Machine-learning estimates for known or invented materials (not simulated directly):

When the V<sub>Mg</sub> defect in Ca<sub>4</sub>MgSi<sub>2</sub>N<sub>6</sub> (space group Fddd) is calculated with ML-HSE (remark: further charges may be stable), the ε(0/-1) − E<sub>v</sub> is 0.61 eV. We ran ML-r²SCAN on Zr<sub>4</sub>Co<sub>3</sub>Zn (space group Pmm2) and found that its bulk elastic modulus is 120 GPa. When molybdenum vacancy hopping in Zr<sub>6</sub>Sb<sub>3</sub>Mo<sub>5</sub>C<sub>5</sub> (space group Pmn2<sub>1</sub>) (path: the easiest) is calculated with ML-r2SCAN on a learned potential's paths, the activation energy for migration is 3.35 eV. When NiSi2N3 (space group Cmc21) (temperature: 300) is calculated with ML-r²SCAN, the directionally averaged lattice thermal conductivity κ<sub>l</sub> at room temperature for a monoisotopic composition (Peierls–Boltzmann equation, r2SCAN) is 24.5 W m⁻¹ K⁻¹. We ran ML-r2SCAN with hybrid band edges on amorphous Mg2Ta2O7 on GaN (remark: a learned potential made the glass; this method failed a lab check) and found that its CBO (Mg<sub>2</sub>Ta<sub>2</sub>O<sub>7</sub> relative to GaN) is 1.67 eV. When NbMn2Ni9 (space group P4/mmm) is calculated with ML-r²SCAN, the bulk elastic modulus is 199 GPa. We ran ML-r2SCAN+rVV10 with HSE06 band edges on BaSrTi<sub>2</sub>O<sub>6</sub>(100) [perovskite (110)] contacted by CoSi(100) (remark: this method failed a lab check) and found that its electron barrier height is 0.14 eV. When double-layer CrGeTe<sub>3</sub> is calculated with ML-r2SCAN+rVV10 (remark: this method failed a lab check), the work of separation W<sub>sep</sub> is 0.286 J m-2. We ran ML-HSE06+SOC on GaAs0.5625Sb0.4375/In0.25Al0.75As on In0.125Al0.875Sb(001) (remark: this method failed a lab check) and found that its conduction band offset of In<sub>0.25</sub>Al<sub>0.75</sub>As with respect to GaAs<sub>0.5625</sub>Sb<sub>0.4375</sub> is 0.51 eV. We ran ML-r2SCAN+rVV10 on amorphous Si60Ba28Ca12 oxide (remark: a learned potential made the glass) and found that its E<sub>form</sub> is -3.17 eV atom⁻¹. When NaLaTeSe (space group R3m) (temperature: 300) is calculated with ML-r²SCAN, the directionally averaged lattice thermal conductivity κ<sub>l</sub> at room temperature for a monoisotopic composition (Peierls–Boltzmann equation, r2SCAN) is 1.98 W m⁻¹ K⁻¹. When a film of Ir(001) on NaCl(001) is calculated with ML-r2SCAN+rVV10 (remark: this method failed a lab check), the W<sub>sep</sub> is 0.55 J m-2. We ran ML-r²SCAN on Ca<sub>3</sub>Fe<sub>2</sub>O<sub>7</sub>(20-1) (space group P2<sub>1</sub>) and found that its γ<sub>surf</sub> is 1.03 J m-2. We ran ML-r²SCAN on amorphous Te52Ba29Pb19 oxide (remark: a learned potential made the glass) and found that its ε<sub>s</sub> is 15.1. We ran ML-r²SCAN on Sr3Mn on amorphous SiO2 (remark: a learned potential made the glass; this method failed a lab check) and found that its effective workfunction Φ<sub>eff</sub> is 2.91 eV. We ran ML-r2SCAN+rVV10 on Na2LiSb3Pd6 (space group Fm-3m) and found that its estimated energy band gap is 0.00 eV. We ran ML-r²SCAN on V4CrIr5 (space group P4/mmm) and found that its bulk elastic modulus is 268 GPa. When MgZn3Se4 (space group I-42m) is calculated with ML-r²SCAN, the bulk elastic modulus is 60 GPa. We ran ML-HSE on SnGeTe<sub>2</sub>(10-14) (space group R-3m) (from the bulk band edges) and found that its ionization energy is 4.12 eV. When MgAl<sub>3</sub>Zn<sub>4</sub>Ni<sub>4</sub> (space group Pmmm) is calculated with ML-r²SCAN, the ΔE<sub>f</sub> is -0.32 eV atom⁻¹. When VMn<sub>2</sub>Fe (space group F-43m) is calculated with ML-r²SCAN, the ħω_p is 4.10 eV. We ran ML-r2SCAN+rVV10 on the TiC(100)/ML PbI<sub>2</sub> contact and found that its rigid work of separation is 0.28 J m-2. We ran ML-PBE0 on the S<sub>N</sub> defect in AlN (aluminum nitride) (space group P6<sub>3</sub>mc) (remark: further charges may be stable) and found that its ε(+1/0) − E<sub>v</sub> is 5.69 eV. We ran ML-r²SCAN on Sr<sub>9</sub>Mg<sub>9</sub>Al<sub>16</sub>Ga<sub>8</sub> (space group Immm) and found that its bulk elastic modulus is 49.0 GPa.